Learned estimates of DFT results for possibly hypothetical materials:

[ML-r2SCAN+rVV10 with HSE06 band edges] half-Heusler VFeSb(110)/cubic GaSb(110) interface: valence-band offset (film minus the substrate) = -0.20 eV
[ML-DFT-r2SCAN] (001) CsHf3Ir2Ge surface [I4/mmm]: WF = 1.47 eV
[an ML model of a dielectric-dependent hybrid + SOC] interface of PbZrO3 with BaZr0.5Sn0.5O3 (substrate: NaNbO3(001)) (remark: this method failed a lab check): valence-band offset (first layer minus the second layer) = 1.41 eV
[ML-DFT-r2SCAN] (211) V3Ga2 surface [Fm-3m]: surface energy = 2.03 J m⁻²
[ML-DFT-r2SCAN] Fe [Fm-3m], dilute Sb solute: enthalpy of solution from the pure element = 0.71 eV
[ML-r2SCAN+rVV10 with HSE06 band edges] γ-Bi2MoO6(100)/cubic CdTe(100) interface: valence-band offset (film minus the substrate) = -2.48 eV
[ML-DFT-r2SCAN] RaWN3 [P21/c]: isotopically pure average lattice thermal conductivity at 300 K (r2SCAN, BTE) = 2.61 W/m·K
[ML-DFT-r2SCAN] NaBaYSO6 [F-43m]: E_form = -2.53 eV/atom
[ML-DFT-r2SCAN] Sm6CrO12 [R-3]: valence-band hole effective mass = 4.2 m_e
[ML-r2SCAN+rVV10] Y2AlTe [Cmcm], neutral tellurium vacancy defect, in the tellurium-rich limit: formation energy = 4.24 eV
[ML-DFT-r2SCAN] MgGaSn4 [P21/c], Mg and Sn on each other's sites, charge: 0: close anti-site pair energy = 0.19 eV
[ML-DFT-r2SCAN] Ba3Al2N4 [Pnna] (remark: without LO-TO splitting): ω_max(Γ) = 711 cm⁻¹
[ML-r2SCAN, from the Fermi surface] V3NiPt4 [Pmmm]: mean intraband plasma frequency = 3.37 eV
[an ML model of a learned potential] amorphous Sb36Ge9Te36Se19: mass per unit volume = 5.63 g cm⁻³
[ML-HSE06 on a learned potential's paths] SrPdSe [F-43m], palladium hopping between interstitial positions, ion charge: 2, path: the easiest: migration energy barrier = 0.40 eV
[ML-r2SCAN+rVV10] corundum-type Mg4Nb2O9(0001) covered by cubic Cu3NbSe4(110) (remark: this method failed a lab check): ideal work of separation = 0.83 J m⁻²
[ML-DFT-r2SCAN] amorphous Si40Ti26Sr19Al15 oxide (remark: a learned potential made the glass): static relative permittivity = 9.6
[ML-DFT-r2SCAN] LaGa4 [I4/mmm]: predicted band gap = 0.00 eV
[an ML model of a dielectric-dependent hybrid + SOC] interface of PbHfO3 with Ba0.5Ca0.5Hf0.75Ge0.25O3 (substrate: SrZrO3(001)) (remark: this method failed a lab check): valence-band offset (first layer minus the second layer) = 1.17 eV
[ML-DFT-HSE06] KLi4NbO5 [P-1], fluorine-on-oxygen substitution (remark: further charges may be stable): transition level ε(0/+1) measured from the VBM = 4.37 eV
[ML-HSE06 + SOC] interface of GaP with In0.125Al0.0625Ga0.8125As (substrate: GaAs(001)) (remark: this method failed a lab check): conduction-band offset (second layer minus the first layer) = -0.11 eV
[ML-r2SCAN+rVV10 with HSE06 band edges] Ti2CCl2 contact to ML SnO (remark: this method failed a lab check): electron barrier height = 2.63 eV
[ML-r2SCAN+rVV10 with HSE06 band edges] hexagonal Ba4Ta2O9(10-12)/cubic GaP(111)B interface, fit 2: valence-band offset (film minus the substrate) = -2.47 eV
[ML-DFT-r2SCAN] CsSi [P-43n]: G = 6.1 GPa